Within ML-DFT (r2SCAN), amorphous Fe80P15Y5 (remark: a learned potential made the glass; the modulus is about 15% above a fully relaxed glass's) is found to have a Young's modulus of 133 GPa. Within ML-DFT (r2SCAN), Sc7NH12 (#8) is found to have a shear modulus of 69 GPa.